compound, symmetry, method, estimated gap slope with log volume [eV]
B3NO3, I41cd, ML-r2SCAN, -3.70
Zn2Cd2SiGeSe8, C2/c, ML-r2SCAN, -1.19
Ag2SnGaF7, Imma, ML-r2SCAN, 1.99
BaAg2GeOS3, P1, ML-r2SCAN+rVV10, 0.61
CeYO2Te, I4mm, ML-r2SCAN, 2.50
NaLiBAuF8, Cmcm, ML-r2SCAN, 0.03
RbCuO, P6/mmm, ML-r2SCAN+rVV10, -1.33
BaHf4N6, Cmcm, ML-r2SCAN, 2.64
BeCd2Se2S, P-1, ML-r2SCAN, -2.84
SnRhF5, Pnma, ML-r2SCAN+rVV10, -0.36
BiTiSO6, C2, ML-r2SCAN+U, 0.56
BaFeGa2F10, I4/mmm, ML-r2SCAN, -2.01
NiSnF6, R-3, ML-r2SCAN+U, -0.23
CH7CuN9, C2/c, ML-r2SCAN+rVV10, 0.93
BaGa2SiS6, P1, ML-r2SCAN, 2.69
La2CoTaO7, Imma, ML-r2SCAN, -1.42
LiLa2AgO4, R3, ML-r2SCAN, -1.00
Sr2Ba6Cr2Ru2O17, P6_3/mmc, ML-r2SCAN, 0.65
W2Tc2O13, C2, ML-r2SCAN+U, 1.17
CaAg2F8, I4cm, ML-r2SCAN, 1.19
NaSrCrPbF8, P-42_1c, ML-r2SCAN+U, 0.09
Ba3Sr5Ti8O24, P4/mmm, ML-r2SCAN, -2.58
Y2HgS4, P2_1, ML-r2SCAN+rVV10, 1.61
C12H12I4CuO2, P-1, ML-r2SCAN+rVV10, 0.04